1. triclinic AsNO (P1, No. 1): ML-DFT-HSE06 predicted smallest valence-to-conduction band separation at the same k-point 3.95 eV
2. cubic Na8Sb4Zr (Fd-3m, No. 227): ML-r2SCAN+rVV10 E_coh 2.61 eV atom⁻¹